Surrogate-model predictions

Compound, Theory, Remark, Result
lanthanum disilicate (100) [P21/c] covered by calcium bromide (100) [Pnnm], surrogate r2SCAN+rVV10, -, work of separation (WoS) 0.7 J/m2
disilicon dinitride oxide (110) [Cmc21] covered by boron subphosphide (10-11) [R-3m], surrogate r2SCAN+rVV10, -, work of separation (WoS) 2.07 J/m2
cobalt(0001) [P63/mmc] covered by Mo3Ga(110) [Pm-3n], surrogate r2SCAN+rVV10, -, work of separation (WoS) 4.32 J/m2
distrontium germanide (100) [Pnma] covered by 6H silicon carbide (10-10), surrogate r2SCAN+rVV10, -, work of separation (WoS) 2.01 J/m2
Ta(110) on C(0001) (graphite structure), surrogate r2SCAN+rVV10, this method failed its lab check, interfacial cleavage energy 1.18 J/m2
TiPtGe(110) [F-43m] covered by LaPd3(110) [Pm-3m], surrogate r2SCAN+rVV10, this method failed a lab check: work of separation, work of separation (WoS) 3.39 J/m2
Fm-3m Xe(100) on I-4 ZnIn2Te4(100), surrogate r2SCAN+rVV10, -, work of separation (WoS) 0.16 J/m2
rhodium(111) [Fm-3m] covered by TmIn3(100) [Pm-3m], surrogate r2SCAN+rVV10, -, work of separation (WoS) 3.71 J/m2
RbHoO2(0001) [R-3m] covered by sodium iodide (100) [Fm-3m], surrogate r2SCAN+rVV10, -, work of separation (WoS) 0.17 J/m2
RbDyO2(10-14) [R-3m] covered by LuRh2(110) [Fd-3m], surrogate r2SCAN+rVV10, this method failed a lab check: work of separation, work of separation (WoS) 1.48 J/m2
NbIr3(111) [Pm-3m] covered by B13C2(0001) [R-3m], surrogate r2SCAN+rVV10, -, work of separation (WoS) 5.8 J/m2
P6/mmm AlB2(0001) on F-43m InAs(100), surrogate r2SCAN+rVV10, this method failed a lab check: work of separation, work of separation (WoS) 1.56 J/m2
LaMg2(110) [Fd-3m] covered by hafnium disilicide (001) [Cmcm], surrogate r2SCAN+rVV10, -, work of separation (WoS) 2.33 J/m2
palladium monogermanide (101) [Pnma] covered by Nb4N5(100) [I4/m], surrogate r2SCAN+rVV10, -, work of separation (WoS) 1.86 J/m2
sodium lutetium sulfide (10-14) [R-3m] covered by strontium zirconate (001) [Pnma], surrogate r2SCAN+rVV10, -, work of separation (WoS) 0.84 J/m2
calcium zirconate (100) [Pnma] covered by silicon nitride (10-10) [P31c], surrogate r2SCAN+rVV10, -, work of separation (WoS) 3.66 J/m2